Estimates from a network trained on simulations (not first-principles results)

| Formula | Space group | Case | Theory | Median relaxation time of heat-carrying phonons [ps] |
|---|---|---|---|---|
| TaBa5N5 | Pbcm | at T = 300 K | ML-r²SCAN | 10.1 |
| Rb2AgP2AuI6Cl6 | I4/mmm | at T = 300 K | ML-r²SCAN+rVV10 | 3.43 |
| WNa3F8 | C2/c | at T = 300 K | ML-r²SCAN+U | 3.74 |
| Sc3LaN4 | P2/c | at T = 300 K | ML-r²SCAN | 4.3 |
| MnSrP2O7 | Fmm2 | at T = 300 K | ML-r²SCAN+U | 4.7 |
| Hf2SiN4 | P-3m1 | at 300 K | ML-r²SCAN | 9.9 |
| Hf2BrN2Cl | C2 | at T = 300 K | ML-r²SCAN+rVV10 | 10.9 |
| Zn4Te2OS | I-42m | at T = 300 K | ML-r²SCAN+rVV10 | 38.9 |
| Ta3LiO8 | C2/c | at T = 300 K | ML-r²SCAN | 7.8 |
| ScGe3N5 | I4/m | at 300 K | ML-r²SCAN | 23.3 |
| Ba3ZnTa2O9 | R-3 | at 300 K | ML-r²SCAN+U | 6.3 |
| ordered Ba0.75Ca0.25Te | Cmmm | at T = 300 K | ML-r²SCAN+rVV10 | 16.9 |
| NbZrCrO6 | P4_2nm | at T = 300 K | ML-r²SCAN+U | 6.0 |
| Mn2Sr3Ge3Te6S2 | Pm | at T = 300 K | ML-r²SCAN+rVV10 | 5.5 |
| BaMn2P4O14 | P-1 | at T = 300 K | ML-r²SCAN+U | 5.3 |
| AuLiRb2Cl6 | I4/mmm | at T = 300 K | ML-r²SCAN+rVV10 | 3.11 |
| Ba3Cs2S4 | Fmmm | at T = 300 K | ML-r²SCAN+rVV10 | 9.2 |
| Au2AgAl3Ti3S12 | R3m | at T = 300 K | ML-r²SCAN | 2.40 |
| Ge4ScSi2S7 | C2 | at T = 300 K | ML-r²SCAN | 10.2 |
| SnSc3K3S8 | R-3m | at T = 300 K | ML-r²SCAN+rVV10 | 7.9 |
| Cu2FeSrSiS6 | Pm | at T = 300 K | ML-r²SCAN | 6.7 |
| PoSb2TeS6 | P-1 | at T = 300 K | ML-r²SCAN+rVV10 | 10.0 |
| BeScLa3S7 | P6_3 | at T = 300 K | ML-r²SCAN | 14.8 |
| Ag3Na5S4 | Pccm | at T = 300 K | ML-r²SCAN+rVV10 | 7.8 |
| Ca6Zn7F26 | Immm | at 300 K | ML-r²SCAN | 2.84 |
| Ga2H3P3O9 | P6_3/m | at T = 300 K | ML-r²SCAN | 9.9 |
| MnTl2GeS4 | I-42m | at T = 300 K | ML-r²SCAN | 1.81 |
| Sr4TeO7 | F-43m | at T = 300 K | ML-r²SCAN | 5.9 |
| Ba4Sb4S11 | Pnnm | at T = 300 K | ML-r²SCAN+rVV10 | 10.2 |
| PbAsO5P | P-1 | at T = 300 K | ML-r²SCAN | 4.7 |
| Bi2SrTiO6 | R3 | at 300 K | ML-r²SCAN | 4.8 |
| GaZr3Lu3I6O6 | R-3 | at T = 300 K | ML-r²SCAN | 17.5 |